Estimated by a model fitted to DFT

According to ML-HSE06, substitutional Be on the C sublattice next to Ti substituting for C in diamond (C) (remark: shallow levels aren't counted) has a transition level above valence band (+1/0) of 0.99 eV.
At the estimated HSE06 level, a complex of Ga at a N site and Li in place of one Al atom in wurtzite AlN shows an energy lowering upon pairing, Ga_N(+2) + Li_Al(0) → Ga_N–Li_Al(+2) of 5.29 eV.
At the ML-estimated HSE06 level, a complex of Ta at a Hf site and a Ti_Hf substitution in Hf0.5Zr0.5O2 in hafnia's polar orthorhombic form, with Hf and Zr in alternate (001) planes shows a fixed-charge binding energy (q = -4) of -0.18 eV.
At the ML-estimated HSE06 level, the Na_Hf-Te_O pair in monoclinic HfO2 [P21/c] shows a binding energy (positive if they attract) (Fermi level at the host's own trapped hole's level) of 3.25 eV.